Estimates for ideal, clean interfaces

With ML-estimated r2SCAN+rVV10, we obtain for face-centered cubic Au(110) grown on hcp Er(101̄0) a work of separation of 3.7 J/m^2.